Read every value below as a machine-learned estimate of what the stated method would give, not as a calculation or measurement. Some random noise has been added.

The relaxed work of separation (cost per unit area of detaching the film, with the impurity on the more favourable face) that estimated r2SCAN+rVV10 assigns to TiAl(101) deposited over Mn at 0.56 monolayer coverage on polar orthorhombic hafnia-type ZrO2(210) (remark: this method failed a lab check: a work of adhesion's change between two substrates) is about 1.8 J/m².
Property: defect binding energy (pair and separate parts all uncharged, positive means bound); system: a single Na interstitial immediately neighbouring F on the N sublattice in bulk hexagonal BN; estimated HSE06 value: 2.6 eV.
Based on estimated HSE06, the neutral-pair binding energy for the nearest-neighbour pair of O at an interstitial site and O substituting for Si in SiGe, ordered as zinc blende (the real alloy is random) is estimated at 2.1 eV.
For substitutional Se on the Ge site adjacent to Mo at an interstitial site in germanium, the neutral complex binding energy at the estimated HSE06 level of theory is about 1.13 eV.
In the estimated HSE06 description of the complex formed when an extra Hf atom between lattice sites joins a dopant-vacancy complex of composition Al3V in Ge (remark: all defects neutral), the interstitial trapping energy is 2.3 eV.
For a system consisting of the dopant-decorated vacancy P2Se2V in Ge (Fd-3m) (remark: all defects neutral), the estimated HSE06 cumulative binding energy is 7.4 eV.
For reference, the estimated HSE06 pairwise binding energy for Mn at an interstitial site directly beside the Cu_Ge substitutional defect in SiGe (F-43m) (remark: all defects neutral) is 2.0 eV.
With estimated HSE06, the neutral binding energy (referenced to the two isolated neutral defects, positive if pairing is favoured) for a complex of Cr on the Ti sublattice and Se occupying one O site at nearest-neighbour separation in anatase TiO2 is 1.4 eV.
[estimated HSE06] The neutral binding energy (referenced to the two isolated neutral defects, positive if pairing is favoured) for Y2O3 with the Y monovacancy sitting right next to Ga occupying one Y site is about 0.3 eV.
What does estimated HSE06 give for the binding energy (cost of moving the two defects far apart, all species neutral) of an extra Ag atom between lattice sites immediately neighbouring Ga at a site normally held by Ge in Ge? 1.02 eV.
The predicted binding energy (cost of moving the two defects far apart, all species neutral) for wurtzite ZnO with a single Ag interstitial sitting right next to F at a site normally held by O, using estimated HSE06, is 0.5 eV.
In estimated r2SCAN, the work of adhesion (energy per area to part the interface into relaxed surfaces, leaving the impurity where the energy is lower) associated with Ta(110) bonded to rhombohedral trifluoride-type AlF3(10-10) with an amount of C equivalent to 0.94 ML in between (remark: not checked against measurements) is 1.05 J/m².
The short answer is that the estimated r2SCAN work of separation (relaxed, with the impurity staying on whichever surface gives the lower energy) for Ag(001) bonded to rock salt-type TiN(001) with an amount of Al equivalent to 1.10 ML in between (remark: not checked against measurements) is 1.4 J/m².
